Machine-learning estimates, not calculations

R-3m KErS2(0001)/P21/m PbTi3O7(001) interface by estimated r²SCAN+rVV10 -> work per unit area to separate the interface into two free surfaces 0.8 J/m²
Pmmn TaNi3(001)/Fm-3m CaS(100) interface by estimated r²SCAN+rVV10 (remark: this method failed a lab check: work of separation) -> work per unit area to separate the interface into two free surfaces 1.5 J/m²
P63/mmc Ti3Al(10-10)/Fm-3m Co2MnGe(100) interface by estimated r²SCAN+rVV10 -> work per unit area to separate the interface into two free surfaces 5 J/m²
C2/m Pt3Si(110) on Pnnm FeP2(010) by estimated r²SCAN+rVV10 (remark: this method failed a lab check: work of separation) -> work per unit area to separate the interface into two free surfaces 3.2 J/m²